Surrogate-model predictions

surrogate DFT-HSE06 gives migration of the Hf interstitial in hexagonal WS2 in P63/mmc (bulk 2H, charge state 0) a migration barrier of 1.67 eV.
ML-DFT-HSE06 gives V_Ti-mediated Fe_Ti diffusion in tetragonal TiO2 in I41/amd (anatase, charge state -4) a migration barrier of 2.2 eV.
ML-DFT-r2SCAN gives V_N-mediated Mg_N diffusion in cubic ZrN in Fm-3m (rock-salt) a migration barrier of 3.65 eV.
ML-DFT-r2SCAN predicts that V_Sc-mediated Ta_Sc diffusion in cubic Sc2O3 in Ia-3 (bixbyite, charge state -1) has a migration barrier of 3.41 eV.
surrogate DFT-r2SCAN predicts that V_Zn-mediated Al_Zn diffusion in cubic ZnS in F-43m (zinc-blende, charge state -1) has a migration barrier of 1.63 eV.
ML-estimated DFT-r2SCAN predicts that V_Ir-mediated S_Ir diffusion in Ir has a migration barrier of 1.64 eV.
estimated DFT-HSE06 predicts that Bi migration by the vacancy mechanism in SiC in P63mc (4H, on C's site, paired with a vacancy of C, charge +2) has a migration barrier of 6.59 eV.
surrogate DFT-HSE06 predicts that migration of the Ca interstitial in AlAs (charge state +2) has a migration barrier of 1.54 eV.
surrogate DFT-r2SCAN predicts that migration of the Te interstitial in monoclinic Al2O3 in C2/m (θ-phase, charge state +6) has a migration barrier of 3.07 eV.
ML-DFT-r2SCAN predicts that migration of the Sr interstitial in trigonal GeO2 in P3121 (α-quartz, charge state +2) has a migration barrier of 0.36 eV.
estimated DFT-r2SCAN predicts that migration of the I interstitial in ZnSe (charge state -1) has a migration barrier of 0.82 eV.
ML-DFT-r2SCAN gives migration of the Nb interstitial in tetragonal ZrO2 in P42/nmc (tetragonal, charge state +1) a migration barrier of 1.93 eV.
ML-predicted DFT-HSE06 gives migration of the Al interstitial in cubic In2O3 in Ia-3 (bixbyite, charge state +1) a migration barrier of 1.78 eV.
estimated DFT-r2SCAN predicts that Nb migration by the vacancy mechanism in ZnO in P63mc (wurtzite, on Zn's site, paired with a vacancy of Zn, charge 0) has a migration barrier of 1.54 eV.
surrogate DFT-HSE06 gives migration of the Cu interstitial in trigonal SiO2 in P3221 (α-quartz, charge state 0) a migration barrier of 0.14 eV.
ML-DFT-HSE06 predicts that migration of the P interstitial in ZnTe (charge state -1) has a migration barrier of 0.67 eV.
estimated DFT-r2SCAN gives V_Si-mediated Y_Si diffusion in Si (charge state 0) a migration barrier of 2.58 eV.
estimated DFT-HSE06 predicts that migration of the Au interstitial in cubic Cu2O in Pn-3m (cuprite, charge state +1) has a migration barrier of 0.56 eV.
surrogate DFT-r2SCAN gives Ca migration by the vacancy mechanism in C in Fd-3m (diamond-cubic, on C's site, paired with a vacancy of C, charge +2) a migration barrier of 8.54 eV.
ML-estimated DFT-r2SCAN predicts that V_In-mediated Ba_In diffusion in InP (charge state -4) has a migration barrier of 2.15 eV.
surrogate DFT-r2SCAN gives V_N-mediated W_N diffusion in TiN a migration barrier of 3.87 eV.
surrogate DFT-HSE06 predicts that Nb migration by the interstitial mechanism in Si3N4 in P63/m (β-phase, charge +2) has a migration barrier of 1.29 eV.
ML-DFT-r2SCAN gives V_Ag-mediated Re_Ag diffusion in Ag a migration barrier of 1 eV.